# Properties predicted by machine learning for known or invented materials (not first-principles results)

1. Na₂S in Fm3̄m, #225, F-on-S substitution (FS): ML-HSE06 (remark: further charges may be stable) donor level (0/+) above Ev 2.99 eV
2. Sr₂MgTeO₆ in C2/m, #12, N-on-O substitution (NO): ML-r2SCAN with HSE06 band edges (remark: further charges may be stable) donor level (0/+) above Ev 1.32 eV
3. Mn₃Se₂S in Cc, #9, S antisite on the Mn site (SMn): ML-r2SCAN+rVV10 with HSE06 band edges (remark: further charges may be stable) donor level (0/+) above Ev 0.60 eV
4. RhSbSe in P2₁3, #198, Br-on-Se substitution (BrSe): ML-HSE06 (remark: further charges may be stable) donor level (0/+) above Ev 1.14 eV
5. BaCu₂SnS₄ in P3₁21, #152, Sn antisite on the Cu site (SnCu): ML-HSE06 (remark: further charges may be stable) donor level (0/+) above Ev 1.46 eV
6. Li₈Ta₂O₉ in P1̄, #2, Mg-on-Li substitution (MgLi): ML-HSE06 (remark: further charges may be stable) donor level (0/+) above Ev 4.95 eV
7. AlTaO₄ in P2/c, #13, native Ta interstitial (Taᵢ): ML-r2SCAN with HSE06 band edges (remark: further charges may be stable) donor level (0/+) above Ev 4.36 eV
8. BaSe in Fm3̄m, #225, Se vacancy (VSe): ML-DD-RSH-CAM (remark: further charges may be stable) donor level (0/+) above Ev 3.16 eV
9. SrY₂O₄ in Cmcm, #63, Cl-on-O substitution (ClO): ML-HSE06 (remark: further charges may be stable) donor level (0/+) above Ev 4.69 eV
10. BeGa₂S₄ in I4̄, #82, S vacancy (VS): ML-r2SCAN with HSE06 band edges (remark: further charges may be stable) donor level (0/+) above Ev 1.32 eV
11. SrMg₃TiN₄ in I4₁/a, #88, Ti antisite on the Mg site (TiMg): ML-HSE06 (remark: further charges may be stable) donor level (0/+) above Ev 3.23 eV
12. NdOCl in P4/nmm, #129, Cl vacancy (VCl): ML-DD-RSH-CAM (remark: further charges may be stable; 4f levels left out) donor level (0/+) above Ev 5.71 eV
13. Rb2MnH5 in P4/mmm, H vacancy: ML-DD-RSH-CAM (remark: further charges may be stable) donor level (0/+) above Ev 1.91 eV
14. KNaLaNbO5 in P4/nmm, W on Nb's site: ML-HSE06 (remark: further charges may be stable) donor level (0/+) above Ev 4.08 eV
15. PtSe in P4₂/mmc, #131, native Pt interstitial (Ptᵢ): ML-r2SCAN with HSE06 band edges (remark: further charges may be stable) donor level (0/+) above Ev 0.91 eV
16. Bi₂O₃ in Pccn, #56, Ni-on-Bi substitution (NiBi): ML-r2SCAN with HSE06 band edges (remark: further charges may be stable) donor level (0/+) above Ev 0.70 eV